At the ML-r2SCAN with HSE06 band edges level, Te on O's site in Rh2O3 (space group Pbcn) (in the growth that favours it most) (remark: further charges may be stable) shows a defect formation energy with EF halfway between the VBM and CBM of 3.9 eV.